Within ML-DFT-HSE06, the CdMg₄O₅(101̄) surface (No. 11) (from the bulk band edges) is found to have an ionization potential of 5.49 eV.
The (120) surface of Cu2CdSiSe4 (Pmn21) (from the bulk band edges) was studied in ML-DFT-r2SCAN, where its ionization potential equals 4.90 eV.
The (001) surface of Ho2Cu(SO4)2(SeO3)2 (P-1) (from the bulk band edges) was studied in ML-DFT-HSE06 (remark: 4f levels left out), where its ionization potential equals 8.63 eV.
Within ML-DFT-HSE06, the AlCuSeTe(010) surface (No. 9) (from the bulk band edges) is found to have an ionization potential of 5.65 eV.
Within ML-DFT-r2SCAN, the Ca₂MgMoN₄(010) surface (No. 31) (from the bulk band edges) is found to have an ionization potential of 3.49 eV.
the Mg₃Ni₂O₅(110) surface (No. 71) (from the bulk band edges) was studied in ML-DFT-r2SCAN, where its ionization potential equals 4.79 eV.
Within ML-r2SCAN+rVV10, the AsBiS₃(113) surface (No. 11) (from the bulk band edges) is found to have an ionization potential of 5.64 eV.
the BeTe₂Zn(100) surface (No. 122) (from the bulk band edges) was studied in ML-DFT-HSE06, where its ionization potential equals 5.70 eV.
Within ML-DFT-r2SCAN, the AlNaSe₂(022̄1) surface (No. 166) (from the bulk band edges) is found to have an ionization potential of 5.55 eV.
Within ML-r2SCAN+rVV10, the As₃S₆Y(101̄) surface (No. 11) (from the bulk band edges) is found to have an ionization potential of 5.32 eV.
The (010) surface of Ag2MgGeSe4 (Pmn21) (from the bulk band edges) was studied in ML-DFT-HSE06, where its ionization potential equals 5.80 eV.
The (102) surface of HoOI (P4/nmm) (from the bulk band edges) was studied in ML-DFT-HSE06 (remark: 4f levels left out), where its ionization potential equals 6.32 eV.
Within ML-DFT-HSE06, the Ba₂Br₇Lu(102) surface (No. 14) (from the bulk band edges) is found to have an ionization potential of 7.58 eV.
The (10-14) surface of SrSn(GaO3)2 (R-3) (from the bulk band edges) was studied in ML-DFT-r2SCAN, where its ionization potential equals 7.18 eV.
the BNOSr(102̄) surface (No. 14) (from the bulk band edges) was studied in ML-DFT-r2SCAN, where its ionization potential equals 4.60 eV.
The (101̄4) surface plane of BaMnO₃ (barium manganite) (No. 148) (from the bulk band edges) was studied in ML-DFT-HSE06, where its ionization potential equals 6.71 eV.
Within ML-DFT-HSE06, the (001) surface of CaMoO4 (I41/a) (from the bulk band edges) is found to have an ionization potential of 8.56 eV.
Within ML-DFT-r2SCAN, the BO₄Sb(110) surface (No. 109) (from the bulk band edges) is found to have an ionization potential of 8.62 eV.
Within ML-DFT-r2SCAN, the O₆WZn₃(101̄) surface (No. 14) (from the bulk band edges) is found to have an ionization potential of 7.31 eV.
the K₂O₁₂Pd₃Se₄(011) surface (No. 2) (from the bulk band edges) was studied in ML-DFT-HSE06, where its ionization potential equals 6.10 eV.
The (104) surface of LiSrP3O9 (P-1) (from the bulk band edges) was studied in ML-DFT-HSE06, where its ionization potential equals 9.31 eV.
The (311) surface of MgO (Fm-3m) (from the bulk band edges) was studied in ML-DFT-r2SCAN, where its ionization potential equals 5.51 eV.
Within ML-DFT-HSE06, the Cd₃Se₂Te(111̄) surface (No. 9) (from the bulk band edges) is found to have an ionization potential of 6.04 eV.
Within ML-DFT-HSE06, the (001) surface plane of TaF₄ (tantalum tetrafluoride) (No. 139) (from the bulk band edges) is found to have an ionization potential of 6.91 eV.